Estimated by a model fitted to DFT

Im-3m Fe(111) on R-3m Ge4As2Te7(0001) was studied in ML-r2SCAN+rVV10 (remark: this method failed a lab check: work of separation), where its ideal work of separation equals 2.23 J m-2. Within ML-r2SCAN+rVV10, Al(111) on Li3PO4(110) (lithiophosphate structure) (remark: this method failed a lab check: a work of adhesion's change between two substrates) is found to have an ideal work of separation of 0.55 J m-2. Within ML-r2SCAN+rVV10, orthorhombic scandium monosilicide (010) grown on trigonal Hf2N2S(01-11) (remark: this method failed a lab check: work of separation) is found to have an ideal work of separation of 1.24 J m-2. Within ML-r2SCAN+rVV10, orthorhombic BaAg2(011) grown on tetragonal lutetium orthovanadate (100) (remark: this method failed a lab check: work of separation) is found to have an ideal work of separation of 0.89 J m-2. cubic FeNi3(111) grown on rhombohedral alumina(0001) was studied in ML-r2SCAN+rVV10 (remark: this method failed a lab check: work of separation), where its ideal work of separation equals 1.33 J m-2. fcc cobalt(111) grown on cubic zirconium carbide (100) was studied in ML-r2SCAN+rVV10, where its ideal work of separation equals 2.89 J m-2. cubic strontium sulfide (100) grown on hexagonal SrAs(10-10) was studied in ML-r2SCAN+rVV10, where its ideal work of separation equals 0.66 J m-2. Within ML-r2SCAN+rVV10, orthorhombic scandium monogermanide (111) grown on cubic lanthanum phosphide (100) (remark: this method failed a lab check: work of separation) is found to have an ideal work of separation of 1.25 J m-2.